Properties predicted by machine learning for possibly hypothetical materials

We ran ML-r2SCAN+rVV10 on a (11-20)-oriented surface of Nb3AsS3 (P63/m) and found that its WF is 4.80 eV.